The numbers that follow are not calculations or measurements: all are machine-learned estimates of what the specified method would give. Some random noise has been added.

According to ML-HSE06, the binding energy (separated minus paired, all defects neutral) for the 1NN complex of Cu at an interstitial site with the Al interstitial in CdTe (F-43m) equals 0.8 eV.
The ML-r2SCAN+rVV10 prediction for the work of adhesion (energy per area to part the interface into relaxed surfaces, leaving the impurity where the energy is lower) of the Be(0001)-on-Mo-ended rhombohedral MoB2-type MoB2(0001) interface carrying Si at an areal density of 3.2 nm^-2 (remark: this method has passed no lab check, and failed one on pairs that react) is 2.9 J/m².
At the ML-r2SCAN level, the best-site segregation energy for B at a site normally held by Si at the plane of contact between Rh2Sb and Si(001) (remark: an idealized interface) is -1.1 eV.
The ML-r2SCAN data give the interfacial dopant segregation energy for Sb occupying one Si site at the interface that Si(110) forms with Hf5Ge3 (Mn5Si3 type) (remark: an idealized interface) as -1.2 eV.
Within the ML-r2SCAN+rVV10 approximation, the interfacial work of separation (both surfaces relaxed, impurity retained by the one that binds it more strongly) for Ag(001) deposited over 1.3e15 atoms/cm² of O on NbSi2(11-21) (C40 structure) (remark: this method has passed no lab check, and failed one on pairs that react) takes the value 0.81 J/m².
[ML-HSE06] The defect-pair binding energy for a complex of the Sb_N substitutional defect and Ta at an interstitial site at nearest-neighbour separation in BN (P63/mmc) (remark: all defects neutral) is 0.4 eV.
For an extra Li atom between lattice sites as a nearest neighbour of the Ta interstitial in ZrSiO4, the binding energy (cost of moving the two defects far apart, all species neutral) at the ML-HSE06 level of theory is about -0.22 eV.
ML-HSE06 | the defect in Ge made by adding the Li interstitial to a vacant site bordered by one C in substitutional positions | trap binding energy (last interstitial only, all species neutral, positive if trapped) | about 2.4 eV
Evaluating the relaxed separation energy per unit area for Tl(0001) bonded to ζ-Fe2N-type W2C(111) with 6.1 atoms of Si per square nanometre in between (remark: not checked against measurements) with ML-r2SCAN gives 0.92 J/m2.
For the association energy (energy released on pairing, with all species neutral) for the nearest-neighbour configuration of substitutional Be and substitutional O in silicon, the ML-HSE06 value is 1.93 eV.
Property: total binding energy (energy released on assembling the neutral cluster from isolated neutral defects); system: the dopant-decorated vacancy SAl2V in Si (Fd-3m); ML-HSE06 value: about 5.15 eV.
If you need the impurity-modified work of separation for the TiN(001)-on-C49-type TiSi2(111) interface carrying 13.1 atoms/nm² of O (remark: not checked against measurements), ML-r2SCAN gives 0.08 J/m2.
The short answer is that the ML-r2SCAN segregation energy per atom (most stable interface position minus a position inside the semiconductor) for the MoIr/SiGe(001) heterointerface hosting the Ag interstitial (remark: an idealized interface) is about -2.67 eV.
Checked the ML-HSE06 pair dissociation energy (energy needed to split the neutral pair into isolated neutral defects) for a pair of adjacent defects in monolayer MoSe2 comprising a single Ta adatom and a single Cu atom replacing Mo and got about 4.70 eV.
